Estimates for ideal, clean interfaces

film of TaB2 (10-12) (P6/mmm) on Co (10-10) (P6_3/mmc) by ML-r²SCAN+rVV10 -> work of separation 3.75 J/m²